These calculated values have been blurred a little, so none is exact.

If approximate r2SCAN is used for Y migration by the vacancy mechanism in Sc2O3 (Ia-3, bixbyite, on Sc's site, paired with a vacancy of Sc, charge -3), the resulting upper bound on the 3D migration barrier is 2.44 eV.
Within approximate r2SCAN, the upper bound on the 3D migration barrier for interstitial Ta diffusion in rhombohedral yttrium oxide fluoride (5+ charge state) (remark: In r2SCAN a form with the displaced host atom further from the guest, or the host further rearranged, lies up to 0.3 eV below the lowest compact form; In r2SCAN the search met a form with two or more host atoms on other elements' sites, 3.6 eV under the path's top; The r2SCAN search in 96 sites also met a path whose top is at only about 2.0 eV) comes to 4.8 eV.
Using approximate r2SCAN, we find that the upper bound on the 3D migration barrier for migration of the S_O–v_O pair in hexagonal lanthanum sesquioxide (2+ charge state) is 2.28 eV.
The approximate r2SCAN functional places the upper bound on the 3D migration barrier for vanadium migration by the interstitial mechanism in GeO2 (P42/mnm, rutile, charge +3, unpaired electrons: 2) at 1.04 eV.
